Estimates for ideal, clean interfaces

formula; method; W_sep [J m⁻²]
Fm-3m Al(110) on P4/mbm Mo3B2(201); ML-r²SCAN+rVV10; 3.1